Estimates, from a fitted model

compound | ML-estimated band gap [electron-volts]
Mg0.6Fe0.4PbN2, 0.9
Ni1 S2 Tl1, 0.8
CsPbBr2.18Cl0.82, 2.4
BaNb$_{0.2}$Se$_{3}$Ti$_{0.8}$, 0.37
As2 Cs2 S6, 2.5
Eu1 Na1 Se2, 1.4
Li$_{0.8}$Cs$_{0.2}$I, 5.7
Ca2 Fe1 O6 Sb1, 2.3
C$_{0.4}$Sb$_{0.6}$, 0.8
Si$_{0.15}$Ge$_{0.85}$Sn, 0.40
Li1 Rb3 Ta1 Te4, 1.9
Cs2SnI5.72Br0.28, 1.3
Ge3 Li2 Ni1 Te8, 0.38
Ag1 Rb1 Se4 Tb2, 1.8
Mg3 S8 Sb4 Te1, 1.5
Li0.85K0.15F, 12.1